Formula, Symmetry, Case, Theory, Remark, Result
Al4Si2Ir2Rh27, P-1, (1 -2 0) face, ML-DFT (r2SCAN), -, surface energy 2.2 J/m^2
"junction between In0.6875Ga0.3125As0.75P0.25 and In0.8125Al0.1875As0.125P0.875, strained to GaP0.3125Sb0.6875 (001)", -, -, ML-HSE06 + spin-orbit coupling, this method failed a lab check, hole barrier from In0.6875Ga0.3125As0.75P0.25 into In0.8125Al0.1875As0.125P0.875 0.3 eV
BiCdO3, P21/m, "Bi_Cd–Cd_Bi double antisite, charge: 0", ML-r2SCAN+U, -, formation energy of a close antisite pair 0.7 eV
Ba3GeO5, R3m, -, ML-DFT (r2SCAN), without LO-TO splitting, ω_max(Γ) 759 cm-1
"junction between β-Ga2O3 and β-Al1.5Ga0.5O3, strained to β-Al0.75Ga1.25O3 (001)", -, -, an ML model of a dielectric-dependent hybrid + spin-orbit coupling, this method failed a lab check, hole barrier from β-Ga2O3 into β-Al1.5Ga0.5O3 0.3 eV
SrSiF6, P1, -, ML-r2SCAN+rVV10, -, bulk modulus B 45 GPa
SrLaZnRuO6, Pc, -, ML-r2SCAN+rVV10, -, me* 6 mₑ
Bi2Ti2O7, C2/m, Nb on Ti's site, ML-hybrid DFT (HSE06), further charges may be stable, E(+1/0) - E_VBM 3.3 eV